Values estimated by a neural network for possibly hypothetical materials:

Ir2Si on InP(110) by ML-r2SCAN with HSE06 band edges (remark: this method failed a lab check) -> electron injection barrier 0.28 eV
Ag3Sn on AlGaAs2(001) by ML-r2SCAN with HSE06 band edges (remark: this method failed a lab check) -> electron injection barrier 1.11 eV
ZrB12/AlGaN2(000-1) interface by ML-r2SCAN with HSE06 band edges (remark: this method failed a lab check) -> electron injection barrier 0.78 eV
PdSi/F-terminated diamond(001) interface by ML-r2SCAN with HSE06 band edges (remark: this method failed a lab check) -> electron injection barrier 1.44 eV
Pd/GaN(0001) interface by ML-r2SCAN with HSE06 band edges (remark: this method failed a lab check) -> electron injection barrier 1.47 eV
NiSi on 6H-SiC(000-1) by ML-r2SCAN with HSE06 band edges (remark: this method failed a lab check) -> electron injection barrier 1.48 eV
YZn/F-terminated diamond(001) interface by ML-r2SCAN with HSE06 band edges (remark: this method failed a lab check) -> electron injection barrier 0.40 eV
Nb5Si3/AlN(0001) interface by ML-r2SCAN with HSE06 band edges (remark: this method failed a lab check) -> electron injection barrier 2.47 eV
VCoSi/6H-SiC(0001) interface by ML-r2SCAN with HSE06 band edges (remark: this method failed a lab check) -> electron injection barrier 0.93 eV
Nb3Ga2/GaAs(110) interface by ML-r2SCAN with HSE06 band edges (remark: this method failed a lab check) -> electron injection barrier 0.50 eV
ScP on CdZnTe2(001) by ML-r2SCAN with HSE06 band edges (remark: this method failed a lab check) -> electron injection barrier 0.71 eV
HfW2/3C-SiC(001) interface by ML-r2SCAN with HSE06 band edges (remark: this method failed a lab check) -> electron injection barrier 0.44 eV
CoSi/GaN(000-1) interface by ML-r2SCAN with HSE06 band edges (remark: this method failed a lab check) -> electron injection barrier -0.05 eV
WIr3 on ZnO(10-10) by ML-r2SCAN with HSE06 band edges (remark: this method failed a lab check) -> electron injection barrier 0.06 eV
ScGa on GaSb(110) by ML-r2SCAN with HSE06 band edges (remark: this method failed a lab check) -> electron injection barrier 0.24 eV
NiGe on AlN(0001) by ML-r2SCAN with HSE06 band edges (remark: this method failed a lab check) -> electron injection barrier 2.59 eV
PdSn4/Si(001) interface, with B segregated at the interface by ML-r2SCAN with HSE06 band edges (remark: this method failed a lab check) -> electron injection barrier 0.70 eV
Zr2Si/BAs(001) interface by ML-r2SCAN with HSE06 band edges (remark: this method failed a lab check) -> electron injection barrier 1.09 eV
Ti2Pd3 on c-BN(001) by ML-r2SCAN with HSE06 band edges (remark: this method failed a lab check) -> electron injection barrier 3.17 eV
Mo3Si/6H-SiC(0001) interface by ML-r2SCAN with HSE06 band edges (remark: this method failed a lab check) -> electron injection barrier 0.94 eV
Hf5Sn3/BAs(001) interface by ML-r2SCAN with HSE06 band edges (remark: this method failed a lab check) -> electron injection barrier 1.12 eV
ZrIr2 on ZnS(110) by ML-r2SCAN with HSE06 band edges (remark: this method failed a lab check) -> electron injection barrier 1.09 eV
LaGa2/AlN(000-1) interface by ML-r2SCAN with HSE06 band edges (remark: this method failed a lab check) -> electron injection barrier 2.86 eV
MoIr3 on In2AsP(001) by ML-r2SCAN with HSE06 band edges (remark: this method failed a lab check) -> electron injection barrier 0.01 eV
ScPd2Ga/GaN(0001) interface by ML-r2SCAN with HSE06 band edges (remark: this method failed a lab check) -> electron injection barrier 1.05 eV
Hf2Pd/O-terminated diamond(001) interface by ML-r2SCAN with HSE06 band edges (remark: this method failed a lab check) -> electron injection barrier 2.92 eV
NbB2/Si(001) interface by ML-r2SCAN with HSE06 band edges (remark: this method failed a lab check) -> electron injection barrier 0.44 eV
PtSn4/F-terminated diamond(110) interface by ML-r2SCAN with HSE06 band edges (remark: this method failed a lab check) -> electron injection barrier 0.86 eV
AuIn2 on ZnO(000-1) by ML-r2SCAN with HSE06 band edges (remark: this method failed a lab check) -> electron injection barrier 0.43 eV
NbZn3/c-BN(001) interface by ML-r2SCAN with HSE06 band edges (remark: this method failed a lab check) -> electron injection barrier 3.28 eV
Mo3S4 on InGaP2(001) by ML-r2SCAN with HSE06 band edges (remark: this method failed a lab check) -> electron injection barrier 0.92 eV
BePd/F-terminated diamond(111) interface by ML-r2SCAN with HSE06 band edges (remark: this method failed a lab check) -> electron injection barrier 0.60 eV